Surrogate-model predictions

ML-r²SCAN predicts that W$_{i}$ migration in bixbyite scandium sesquioxide (net charge +4) has a migration barrier of 2.37 eV.
ML-predicted r²SCAN predicts that the C–vacancy pair moving on the O sublattice in tetragonal zirconium(IV) oxide (doubly negative) has a migration barrier of 2.79 eV.
surrogate HSE06 predicts that Sc migration by the vacancy mechanism in ZnTe (F-43m) (zinc-blende, on Zn's site, paired with a vacancy of Zn, charge -1) has a migration barrier of 1.4 eV.
ML-HSE06 predicts that Lu$_{i}$ migration in rutile germanium(IV) oxide (singly positive) has a migration barrier of 1.5 eV.
ML-estimated HSE06 predicts that the Be–vacancy pair moving on the B sublattice in zinc-blende boron nitride (net charge -4) has a migration barrier of 2.99 eV.
surrogate r²SCAN gives S$_{i}$ migration in 4H-carborundum (singly positive) a migration barrier of 1.92 eV.
ML-predicted r²SCAN gives W$_{i}$ migration in bixbyite yttrium sesquioxide (triply positive) a migration barrier of 2.17 eV.
ML-r²SCAN gives the Ba–vacancy pair moving on the Ta sublattice in WC-type tantalum(III) nitride a migration barrier of 4.14 eV.
ML-r²SCAN gives Mn$_{i}$ migration in tetragonal tin(II) oxide (doubly positive) a migration barrier of 0.58 eV.
surrogate r²SCAN predicts that As migration by the vacancy mechanism in ZnO (P63mc) (wurtzite, on O's site, paired with a vacancy of O, charge +1) has a migration barrier of 1.89 eV.
surrogate HSE06 predicts that Al$_{i}$ migration in tetragonal strontium titanium trioxide (singly positive) has a migration barrier of 1.19 eV.
estimated r²SCAN gives Sn$_{i}$ migration in rhombohedral yttrium oxide fluoride (net charge +4) a migration barrier of 2.73 eV.
ML-r²SCAN gives Mo$_{i}$ migration in zinc-blende boron monoarsenide (triply positive) a migration barrier of 2.36 eV.
ML-estimated r²SCAN predicts that Nb migration by the vacancy mechanism in Ag (Fm-3m) (fcc, on Ag's site, paired with a vacancy of Ag) has a migration barrier of 0.61 eV.
estimated r²SCAN gives Mo$_{i}$ migration in wurtzite aluminium nitride (net charge 0) a migration barrier of 2.3 eV.
surrogate r²SCAN gives F$_{i}$ migration in rock-salt titanium(IV) carbide a migration barrier of 2.53 eV.